Values estimated by a neural network for possibly hypothetical materials (not calculations)

crystal  symmetry  case  method  remark  result
Fr3MoF6  Fm-3m  (110) surface, from the bulk band edges  ML-r²SCAN+U  -  ionization potential 3.85 eV
Al2TaSbO8  Imm2, #44  -  ML-r²SCAN+rVV10  -  mean electron mass 0.92 electron masses
intermetallic CaGa2  P63/mmc, #194  (0001) surface  ML-r²SCAN+rVV10  -  work function 2.48 eV
Hf2GeO6  Pbcn, #60  -  ML-r2SCAN  -  electronic permittivity by r2SCAN 4.40
amorphous MgO–Al2O3–Ta2O5 (70.1 mol% MgO, 16.2 mol% Al2O3, 13.6 mol% Ta2O5)  -  -  an ML model of a learned potential  -  density 4.62 g/cm³
Ag3In/Ge(111) metal-semiconductor junction  -  -  ML-r²SCAN with HSE06 band edges  this method failed a lab check  electron barrier 0.69 eV
strontium calcium silicide SrCaSi  Pnma, #62  (100) surface, from the bulk band edges  ML-r2SCAN  -  ionization potential 2.24 eV
In(001) contact to monolayer h-BN  -  -  ML-r²SCAN+rVV10  -  unrelaxed work of separation 0.28 J/m²
amorphous Al2O3–SiO2–TiO2 (29 mol% Al2O3, 59.4 mol% SiO2, 11.6 mol% TiO2)  -  -  an ML model of a learned potential  -  density 2.52 g/cm³
Ni2Ru  P-3m1  (01-11) surface  ML-r2SCAN  -  work function 5.03 eV
europium orthotantalate (EuTaO4)  C2/c, #15  (110) surface, from the bulk band edges  ML-HSE06  -  ionization potential 6.47 eV
amorphous Ge28As18S29Te25  -  -  ML-r²SCAN+D3  a learned potential made the glass  formation energy -0.05 eV/atom